# Learned estimates of DFT results for possibly hypothetical materials (not calculations)

| formula | functional | density [g/cm³] |
|---|---|---|
| amorphous Si83La17 oxynitride with 26% N | an ML model of a learned potential | 3.27 |
| a-As0.62Te0.34S0.04 | an ML model of a learned potential | 5.04 |
| amorphous Si53Y47 oxynitride with 29% N | an ML model of a learned potential | 4.01 |
| amorphous As65Sb4Se31 | an ML model of a learned potential | 4.50 |
| amorphous Ge34S66 | an ML model of a learned potential | 2.51 |
| a-Ge0.44Se0.34Te0.22 | an ML model of a learned potential | 4.88 |
| a-Te0.41Ge0.4S0.13Si0.06 | an ML model of a learned potential | 4.75 |
| amorphous Si24Ga21Se55 | an ML model of a learned potential | 3.86 |
| a-GeTiOx (Ge:Ti = 83:17) | an ML model of a learned potential | 3.26 |
| a-Se0.52As0.31Sb0.17 | an ML model of a learned potential | 4.64 |
| amorphous Si49Al28Sc13Ta10 oxide | an ML model of a learned potential | 3.08 |
| amorphous As31Ga4Se51Te14 | an ML model of a learned potential | 4.55 |
| amorphous Ga27Al5S68 | an ML model of a learned potential | 2.81 |
| amorphous Si45Mg38Sc17 oxynitride with 6% N | an ML model of a learned potential | 2.85 |
| amorphous silicon aluminum yttrium oxynitride (Si0.41Al0.31Y0.28O1.038N0.445) | an ML model of a learned potential | 3.60 |
| a-Ti0.4Sr0.26Ge0.17Sc0.17O1.66 | an ML model of a learned potential | 4.17 |
| amorphous Si96Sr4 oxide | an ML model of a learned potential | 2.28 |
| a-As0.61Si0.33Ge0.06 | an ML model of a learned potential | 4.00 |
| amorphous Si75Al25 oxide | an ML model of a learned potential | 2.28 |
| amorphous silicon-arsenic (14 at.% Si and 86 at.% As) | an ML model of a learned potential | 4.21 |
| a-Se0.57Sb0.21S0.12Ge0.1 | an ML model of a learned potential | 4.50 |
| amorphous silicon tantalum lanthanum oxynitride (Si0.59Ta0.21La0.2O1.337N0.446) | an ML model of a learned potential | 4.66 |
| a-Te0.45Sb0.33Ge0.13S0.09 | an ML model of a learned potential | 5.62 |
| amorphous Si48La40Al7Sr5 oxide | an ML model of a learned potential | 4.26 |